Approximate values: calculated results with some random noise added.

When interstitial vanadium diffusion in β-gallia (C2/m, no. 12, +3 charge state, unpaired electrons: 2) (remark: In r2SCAN a form with the displaced host atom further from the guest, or the host further rearranged, lies up to 0.2 eV below the lowest compact form) is treated with approximate r²SCAN, the migration barrier Em in the [0 0 1] direction is about 0.39 eV.
For Pd in the Ir matrix (T = 500 K), approximate r²SCAN gives the segregation energy at the most favourable site as -0.27 eV.
Approximate PBE0 | the Zn-N pair (Zn_In–N_O) in bixbyite indium sesquioxide | trap level Et − Ev (2+/+) | about 1.83 eV
For interstitial Co diffusion in bulk 2H-tungsten disulphide (P63/mmc, no. 194, neutral, unpaired electrons: 1), approximate HSE06 gives the (0 0 1) in-plane migration barrier as about 1.1 eV.
According to approximate HSE06, the E_bind for (F_C–N_C)^{0} from F_C^{-} + N_C^{+} (> 0 is attractive) for the N-F pair (N_C–F_C) in 4H-carborundum equals 1.41 eV.
Evaluating the valence band offset ΔEv (positive if lower in Ba2ZrO4) for a SnTe (100) (Fm-3m)/Ba2ZrO4 (001) (I4/mmm) junction with approximate r²SCAN+rVV10 with HSE06 band edges gives 2.4 eV.
The approximate r²SCAN with HSE06 band edges value of the p-type barrier height for the TaSi2–InP (001) interface (remark: this method failed a lab check: a barrier's change between two contacts on one III–V crystal; this method failed a lab check: a barrier's change between two nitrides or other such compounds on Si or Ge) is about 1.15 eV.
The approximate HSE06 prediction for the partition energy in Al0.5Ga0.5As relative to GaAs of the Cd-for-Al or Cd-for-Ga substitution at the heterointerface of Al0.5Ga0.5As on (001)-oriented GaAs (1.56×10¹⁴ atoms/cm²) is 0.0 eV.
Checked the approximate r²SCAN+rVV10 with HSE06 band edges conduction band offset ΔEc (positive if lower in Mg2NF) for R-3m Ba2NF(10-14) on I41/amd Mg2NF(001) and got about -0.9 eV.
This section concerns the O-Zr pair (O_i–Zr_In) in bixbyite indium sesquioxide, whose E_bind for (Zr_In–O_i)^{2+} from Zr_In^{+} + O_i^{+} (> 0 is attractive) in approximate PBE0 is about -0.06 eV.
Approximate HSE06 interfacial segregation energy relative to bulk GaN for interstitial F at the AlN/GaN(0001) interface (2.85×10¹⁴ atoms/cm²): about -0.5 eV.
The approximate r²SCAN (VASP, unrelaxed, k points: 4, spin orbit: False) functional places the segregation energy relative to the bulk for Sn-doped a-Hf0.50Si0.50/Si contact sample 3 (dopant on Si site 2, layer 1, coordination: 3 Hf + 3 Si) at about 0.3 eV.
When Sr in the Cu matrix (T = 700 K) is treated with approximate r²SCAN, the segregation energy at the most favourable site is about -2.33 eV.
In the case of S in place of Ge at the interface of GaAs on Ge(110) (1.46×10¹⁴ per cm²) (remark: another sort of site lies lower), the dopant segregation energy (interface minus Ge bulk) from approximate r²SCAN is about -0.5 eV.
If approximate HSE06 is used for the Zr-Mg pair (Zr_Sc–Mg_Sc) in bixbyite scandium(III) oxide, the resulting E_bind for (Mg_Sc–Zr_Sc)^{0} from Mg_Sc^{-} + Zr_Sc^{+} (> 0 is attractive) is 0.68 eV.
Approximate PBE0 predicts the E_bind for (F_O–V_Zr)^{3-} from F_O^{+} + V_Zr^{4-} (> 0 is attractive) for the vacancy-F pair (V_Zr–F_O) in zirconium orthosilicate (I41/amd, no. 141) (remark: v_Zr(-4) may not be converged) to be 2.45 eV.
The approximate HSE06 prediction for the trap depth Ec − Et (2+/0) of C on O's site next to W on Hf's site in monoclinic HfO2 (P21/c) (remark: C_O–W_Hf can rearrange into a lower defect) is 3.32 eV.
Applied to Ge in Ru at 800 K, approximate r²SCAN gives the segregation energy at the most favourable site as about -0.85 eV.
